1. Al0.78Y0.16Mg0.06O0.199N0.847 glass: ML-r2SCAN+rVV10 (remark: a learned potential made the glass) elastic modulus 188 GPa
2. amorphous Si92La8 oxynitride with 35% N: an ML model of a learned potential density (d) 2.96 g cm⁻³
3. P63/mcm Sc5Si3(0001) grown on Fm-3m GeTe(111): ML-r2SCAN+rVV10 (remark: this method failed a lab check) interfacial work of separation 2.34 J/m²
4. KHgPO4 [C2/c, no. 15]: ML-r2SCAN predicted VBM–CBM gap 2.57 eV
5. Ti(0001) on Ta-ended Ta2N(0001) (ε-Fe2N structure): ML-r2SCAN+rVV10 (remark: this method failed a lab check) interfacial work of separation 5.23 J/m²
6. Nd4Tl2CuAgS8 [I-42m, no. 121]: ML-r2SCAN shear modulus μ 26.9 GPa
7. LiPbPaS4 (011) [Imma, no. 74]: ML-r2SCAN ionisation energy 5.12 eV
8. InGaN (In content 6.25%)/AlGaN (Al content 56.25%) heterostructure (substrate: AlN(10−10)): ML-HSE06 + spin-orbit coupling (remark: this method failed a lab check) conduction band step from In0.0625Ga0.9375N to Al0.5625Ga0.4375N 0.82 eV
9. Im-3m W(111) grown on Fm-3m K2Se(110): ML-r2SCAN+rVV10 (remark: this method failed a lab check) interfacial work of separation 1.30 J/m²
10. NPd5 [P6/mmm, no. 191], N–Pd exchange defect, charge: 0: ML-r2SCAN antisite pair formation energy (nearby sites) 3.89 eV
11. AlTi4B3 [P63/mmc, no. 194], Al–Ti exchange defect, charge: 0: ML-r2SCAN antisite pair formation energy (nearby sites) 2.29 eV
12. Ni49W29Si4N18 glass: ML-r2SCAN (remark: a learned potential made the glass) mass per unit volume 12.17 g cm⁻³
13. Sr3BiP [P21/c, no. 14]: ML-HSEsol high-frequency dielectric constant 8.6
14. Ni3Ir5 [Cmmm, no. 65]: ML-r2SCAN ω_p 4.93 eV
15. two-layer La2GeI2: ML-r2SCAN+rVV10 (remark: this method failed a lab check) work of adhesion 0.197 J/m²
16. P-3m1 SrMg2N2(10-11) grown on Pcca BiGaO3(001): ML-r2SCAN+rVV10 with HSE06 band edges valence band step from BiGaO3 to SrMg2N2 1.59 eV
17. ZnRh2SiS6 (100) [P21/c, no. 14]: ML-r2SCAN+rVV10 ionisation energy 5.82 eV
18. Hf3Zn on an a-SiO2 substrate: ML-r2SCAN (remark: a learned potential made the glass; this method failed a lab check) EWF 3.81 eV
19. 73.6ZrO2·22.8BaO·3.6Al2O3 glass: ML-r2SCAN+rVV10 (remark: a learned potential made the glass) mass per unit volume 5.23 g cm⁻³
20. K0.5Na0.5TaO3/PbSnO3 on SrZr0.5Ti0.5O3(001): an ML model of a dielectric-dependent hybrid + spin-orbit coupling (remark: this method failed a lab check) conduction band step from K0.5Na0.5TaO3 to PbSnO3 -0.11 eV
21. two-layer YOBr: ML-r2SCAN+rVV10 (remark: this method failed a lab check) work of adhesion 0.242 J/m²
22. LiC [Pnma, no. 62]: ML-r2SCAN, quasi-harmonic to first order mean linear thermal expansion coefficient at 300 K from r2SCAN 29.4 ×10⁻⁶ K⁻¹
23. amorphous Dy0.6La0.4O1.5 on InP: ML-r2SCAN with hybrid band edges (remark: a learned potential made the glass; this method failed a lab check; 4f levels left out) conduction band step from InP to Dy0.6La0.4O1.5 2.37 eV
24. Ni4B3 on O-terminated diamond(111): ML-r2SCAN interfacial energy per unit area (γ_int) -3.29 J/m²